* Sc5PSe4 (space group I4/m): ML-r2SCAN+rVV10, quasi-harmonic to first order αV/3 at 300 K (r2SCAN) 12.7 10⁻⁶/K
* W/a-ZrO₂, with 7 O/nm² at the interface: ML-r2SCAN meta-GGA (remark: a learned potential made the glass) work of separation with slabs frozen at the interface geometry 3.01 J/m^2
* LiIn2N2 (space group P63/mmc): ML-r2SCAN meta-GGA r2SCAN electronic dielectric constant 8.4
* R3m InGaZnO4(11-20) on Fd-3m Ge(110): ML-r2SCAN+rVV10 (remark: this method failed a lab check) work of separation per unit area 1.37 J/m^2
* non-crystalline tin indium zinc oxide (In/(Sn+In+Zn) = 0.37, Zn/(Sn+In+Zn) = 0.23): ML-r2SCAN+rVV10 (remark: a learned potential made the glass) mass density ρm 6.56 g/cm3
* Mn-doped Cu at 800 K: ML-r2SCAN meta-GGA ΔG_seg (bulk → GB) -0.23 eV
* interface of Zn₀.₃₇₅Cd₀.₆₂₅S₀.₂₅Se₀.₇₅ with Hg₀.₅Zn₀.₁₈₇₅Mg₀.₃₁₂₅S₀.₁₈₇₅Se₀.₈₁₂₅, pseudomorphic on InP(001): ML-HSE06+SOC (remark: this method failed a lab check) conduction-band edge of Hg₀.₅Zn₀.₁₈₇₅Mg₀.₃₁₂₅S₀.₁₈₇₅Se₀.₈₁₂₅ above that of Zn₀.₃₇₅Cd₀.₆₂₅S₀.₂₅Se₀.₇₅ -0.42 eV
* Na₂TaF₇ (space group C2/c): ML-r2SCAN meta-GGA effective hole mass 20.5 mₑ